Estimates, from a fitted model

Columns: ML-estimated atomic volume [Å^3]; ML-estimated formation energy [eV/atom]
U2B2Se17Br2 is 27.4, -0.52
SrUTiO6 [P2_1/c] is 14.18, -3.37
U3Ge1.98Si0.02C2 is 17.65, -0.44
RbUHS2O8 is 15.27, -2.03
U2InSe5 is 25.2, -1.30